Values estimated by a neural network for possibly hypothetical materials (not calculations):

[ML-r²SCAN+rVV10 with HSE06 band edges] Y2SiO5(001) covered by Ni(001): n-SBH = 3.26 eV